Predictions of a model fitted to DFT for known or invented materials (not first-principles results).

Q: What does ML-DFT (r2SCAN) give for CoF3 (space group P6_322, hexagonal)?
A: The estimated V(∂E_g^dir/∂V) is -0.26 eV.

Task: estimate the ML-r2SCAN+rVV10 result for TlMnS4 (space group Amm2).
Answer: estimated V(∂E_g^dir/∂V) 1.80 eV